ML-r2SCAN predicts that Ca2AlVO6 (P2_1/c) has a bulk modulus of 196 GPa.

ML-r2SCAN predicts that Ti4AlBC2 (P-6m2) has a bulk modulus of 171 GPa.

ML-r2SCAN predicts that PtPd5In2 (P4/mmm) has a bulk modulus of 168 GPa.

ML-r2SCAN predicts that La2Pt3Sn5 (P2/c) has a bulk modulus of 98 GPa.

ML-r²SCAN+rVV10 predicts that Ge7P16S7 (Pm) has a bulk modulus of 27.8 GPa.

ML-r²SCAN+rVV10 gives BiNOF6 (Pa-3) a bulk modulus of 28.7 GPa.

ML-r2SCAN predicts that Ca4ZrTiNb2O12 (P-1) has a bulk modulus of 174 GPa.

ML-r2SCAN predicts that Sc13Ta8FeCo2 (P-31m) has a bulk modulus of 92 GPa.